Estimates, from a fitted model

# ML-estimated ΔH_f [eV/at.]; ML-estimated volume per atom [Å³]; ML-estimated melting point [kelvin]; ML-estimated Debye temperature [K]
B$_8$Br$_3$Dy$_3$O$_{17}$Tl$_4$ -2.5, 15.40, 1211, 261
Ti$_5$Fe$_2$ -0.14, 15.09, 1455, 418
ZnTe$_2$ -0.34, 27.6, 984, 210
VAl2F11 -3.4, 12.17, 687, 450
Sr4As2.548P0.052 -1.2, 31.9, 1776, 232
Co$_3$Os 0.06, 11.76, 1742, 422
K$_2$Ni$_6$O$_7$ -1.3, 12.91, 1689, 361
NiSi$_3$ -0.21, 14.70, 1127, 542
SbAg$_2$ 0.01, 20.4, 859, 186
PdBr$_3$ -0.39, 27.7, 511, 139
Cs$_3$Bi$_{1.51}$In$_{0.49}$Br$_9$ -1.4, 38.0, 919, 122
TlPtBr3 -0.61, 29.4, 655, 111
tetragonal AlTlSeBr$_4$ [I$\bar{4}$, No. 82] -1.0, 33.4, 504, 115
NaYb$_7$O$_{11}$ -3.6, 13.42, 2371, 391
Cs4CdBr6 -1.9, 40.3, 844, 114
K$_2$Mo$_2$S$_7$ -0.8, 25.8, 827, 191
IrNi 0.02, 12.57, 1958, 389
CsGa(SO$_4$)$_2$ -1.9, 14.94, 1014, 320
LiMg$_2$ -0.06, 21.9, 749, 401
orthorhombic Pb$_{0.9}$Sn$_{0.1}$Cl$_2$ [Pnma, No. 62] -1.2, 26.4, 715, 147
YbMg$_3$AsP$_2$ -1.0, 21.4, 1631, 343
Sb6S7 -0.28, 25.3, 849, 205
CeAlNi$_4$ -0.52, 14.19, 1493, 371
Sr2SeI2 -2.1, 37.8, 1310, 163
SiNbO$_4$ -3.0, 10.74, 1838, 675
Au3Ge 0.01, 17.03, 837, 146
Ca0.99Zn0.01O -3.3, 13.79, 2929, 643
Cr5Se8 -0.70, 19.65, 1435, 281
SrZrCl$_6$ -2.4, 29.5, 852, 187
CuPd$_7$ -0.05, 14.46, 1635, 288
CeCoHg$_4$ -0.26, 21.4, 942, 159
K$_2$Tb$_2$ZnAs$_2$F$_{20}$ -3.1, 14.88, 743, 257